Moreover, Al22Ti has an ML-estimated work function of 4.31 electronvolts.
Moreover, H4Ca2Zn(SiN3)2 has an ML-estimated work function of 4.46 electronvolts.